Compound; Space group; Functional; Result
MoKO3F; P2_1/m, monoclinic; ML-r2SCAN shifted to the HSE06 gap; direct-transition absorption onset at α = 10 × 10⁴ cm⁻¹ 5.0 eV
Ti3S3N2; Cmc21; ML-r2SCAN shifted to the HSE06 gap; n at 589 nm 3.9